Estimated by a model fitted to DFT

1. β-Ga2O3 (C2/m), nearest-neighbor pair of interstitial beryllium and a missing gallium atom: ML-predicted HSE06 binding energy for v_Ga(-2) + Be_i(+2) → v_Ga–Be_i(0) 3.87 eV
2. monoclinic ZrO2 (P21/c), nearest-neighbor pair of a Ni atom at an interstitial site and substitutional Ga on the Zr sublattice: surrogate HSE06 energy gain upon Ga_Zr(-1) + Ni_i(-2) → Ga_Zr–Ni_i(-3) 0.66 eV
3. beta-Si3N4, interstitial N beside a Fe atom at an interstitial site: ML-predicted HSE06 defect-pair binding energy for Fe_i(+1) + N_i(-1) → Fe_i–N_i(0) 2.35 eV
4. zinc-blende SiGe, one Zn atom in place of a host Ge atom directly beside one B atom in place of a host Si atom, an ordered alloy: ML-HSE06 binding energy (positive if they attract) (B_Si(-1) + Zn_Ge(-2) + h⁺ → B_Si–Zn_Ge(-2)) -0.44 eV
5. anatase titanium(IV) oxide (No. 141), F dopant on an O site complexed with vanadium at an interstitial site: estimated HSE06 binding energy E_b (positive if bound) for F_O⁺ + vanadium_i⁰ -> (F_O-vanadium_i)⁺ 0 eV
6. 4H-SiC (P63mc), Sc_C-O_i pair: ML-HSE06 binding energy associated with Sc_C(+1) + O_i(0) → Sc_C–O_i(+1) 1.99 eV
7. monoclinic HfO2 (P21/c, monoclinic), complex formed by silicon on the hafnium site and vanadium in an interstitial position: surrogate HSE06 E_bind for Fermi energy at the conduction band edge (positive means attraction) 0.85 eV
8. bulk 2H-WS2, silicon atom occupying a tungsten site next to a Co_i interstitial: estimated HSE06 neutral complex dissociation energy 1.72 eV